Machine-learning estimates, not calculations

According to surrogate HSE06, a complex of a Si-site vacancy and Cr in an interstitial position in α-quartz silicon dioxide in #154 has an E_bind for (V_Si–Cr_i)′ from V_Si′′ + Cr_i^{•} (positive = bound) of 6.47 eV. At the ML-predicted HSE06 level, Ba on Hf's site next to a vacancy of Hf in monoclinic HfO2 in P21/c shows an E_bind for (Ba_Hf–V_Hf)′′ from Ba_Hf′′ + V_Hf^{×} (positive = bound) of 2.23 eV.